Estimated by a model fitted to DFT

Crystal; Space group; System; Functional; Result
HfO2; Pca21; Lu substituting for Hf paired with W on the Hf site; surrogate HSE06; energy lowering upon pairing, Lu_Hf(-1) + W_Hf(-6) → Lu_Hf–W_Hf(-7) -0.57 eV
alpha-Al2O3; R-3c; complex of Be on the Al sublattice and substitutional La on the Al site at nearest-neighbour separation; estimated HSE06; energy gain upon Be_Al(+1) + La_Al(0) → Be_Al–La_Al(+1) 1.33 eV